Neural-network predictions (not calculations)

compound & symmetry & case & method & remark & transition level above valence band (+1/0) [eV] \\
\hline
SrCa₃Cd₂O₁₂ & P6₃mc & V_{Ca} defect & ML-DD-RSH-CAM & further charges may be stable & 1.6 \\
BaZn₂O₃ & Immm & N_{O} defect & ML-r2SCAN with HSE06 band edges & further charges may be stable & 0.7 \\
SrAgP & P6₃/mmc & Cu_{P} defect & ML-r2SCAN with HSE06 band edges & further charges may be stable & 0.0 \\
BiAl₃Te₃ & Cmc2₁ & V_{Te} defect & ML-HSE06 hybrid DFT & further charges may be stable & 0.4 \\
Sr₂Ga₂S₅ & P3̄m1 & Hᵢ defect & ML-HSE06 hybrid DFT & further charges may be stable & 1.5 \\
InSb₃Te₆ & R3m & Sb_{Te} defect & ML-HSE06 hybrid DFT & further charges may be stable & 0.1 \\
B₂₇As₂₆N & P1 & Asᵢ defect & ML-r2SCAN with HSE06 band edges & further charges may be stable & 0.4 \\
Sr3Al3Ge2SbO14 & P321 & Li on Sr's site & ML-DD-RSH-CAM & further charges may be stable & 1.0 \\
ZrGeO4 & I41/a & Cl on O's site & ML-HSE06 hybrid DFT & further charges may be stable & 5.0 \\
SrTa₂O₆ & Pbcn & N_{O} defect & ML-r2SCAN with HSE06 band edges & further charges may be stable & 1.9 \\
LuAu₃O₆ & C2 & Zr_{Lu} defect & ML-r2SCAN with HSE06 band edges & further charges may be stable & 2.1 \\
Nd₂SmHfPa₃O₁₄ & Fddd & Zr_{Sm} defect & ML-DD-RSH-CAM & further charges may be stable; 4f levels left out & 4.9 \\
Ca₂Hf₇O₁₆ & R3̄ & Nb_{Hf} defect & ML-r2SCAN with HSE06 band edges & further charges may be stable & 4.0 \\
Al₆WO₁₂ & R3̄ & Al_{W} defect & ML-DD-RSH-CAM & further charges may be stable & 2.0 \\
In₂TiO₅ & Pnma & Sn_{In} defect & ML-r2SCAN with HSE06 band edges & further charges may be stable & 3.6 \\
La₂SnS₅ & Pbam & Hᵢ defect & ML-r2SCAN with HSE06 band edges & further charges may be stable & 0.5 \\
CdZnSi₂P₄ & I4̄ & In_{Cd} defect & ML-HSE06 hybrid DFT & further charges may be stable & 2.1 \\
Mg₃WN₄ & Pmn2₁ & Ca_{N} defect & ML-r2SCAN with HSE06 band edges & further charges may be stable & 3.2 \\
AlSiP & P3m1 & O_{P} defect & ML-DD-RSH-CAM & further charges may be stable & 1.2 \\
Cd₂GeSiAs₄ & I4̄ & P_{Si} defect & ML-DD-RSH-CAM & further charges may be stable & 1.1 \\
Rb₂Li₁₄Pb₃O₁₄ & Immm & Cr_{Li} defect & ML-r2SCAN with HSE06 band edges & further charges may be stable & 2.9 \\
Mg₂Si₂AsP₃ & C2 & Al_{Si} defect & ML-DD-RSH-CAM & further charges may be stable & 0.1 \\
LiSbF₆ & R3̄ & S_{F} defect & ML-r2SCAN with HSE06 band edges & further charges may be stable & 3.7 \\
Ca₂Ti₇O₁₆ & P4̄b2 & Ti_{Ca} defect & ML-r2SCAN with HSE06 band edges & further charges may be stable & 4.0 \\